Machine-learning estimates for materials that may not exist.

Within ML-r2SCAN, CaIrGe2Si (R3m, #160) is found to have a states at Fermi level with spin-orbit coupling of 0.340 per eV per atom.